Machine-learning estimates, not calculations

{"compound": "film of P6/mmm CoSn(202̄1) on Fddd TiGe₂(111)", "method": "ML-r2SCAN+rVV10", "work of separation [J/m²]": 2.69}
{"compound": "film of P6₃/mmc Ru(0001) on Fm3̄m K₂PtCl₆(110)", "method": "ML-r2SCAN+rVV10", "remark": "this method failed a lab check: work of separation", "work of separation [J/m²]": 0.92}
{"compound": "Ce(111) on BeO(11−20) (wurtzite structure)", "method": "ML-r2SCAN+rVV10", "remark": "this method failed a lab check: a work of adhesion's change between two substrates", "work of separation [J/m²]": 1.06}
{"compound": "film of P2₁/c Co₂Al₉(101) on P6₃/mmc Lu(101̄1)", "method": "ML-r2SCAN+rVV10", "work of separation [J/m²]": 3.43}
{"compound": "film of P4/mmm SrNb₄O₆(001) on Pm3̄m ScAl₃(111)", "method": "ML-r2SCAN+rVV10", "work of separation [J/m²]": 1.23}
{"compound": "film of R32 Ni₃Se₂(101̄1) on I4̄3d Y₂C₃(110)", "method": "ML-r2SCAN+rVV10", "work of separation [J/m²]": 1.95}
{"compound": "film of Fm3̄m YSe(100) on Pm3̄m ScAl₃(100)", "method": "ML-r2SCAN+rVV10", "work of separation [J/m²]": 1.81}
{"compound": "Pm-3m ThRh3(111) on I4/mcm CuAl2(110)", "method": "ML-r2SCAN+rVV10", "work of separation [J/m²]": 3.79}